| crystal | symmetry | case | functional | ionization energy [eV] |
|---|---|---|---|---|
| Fr3Ti2V2Co3O14 | P-1 | (001) surface | ML-r2SCAN+rVV10 | 2.90 |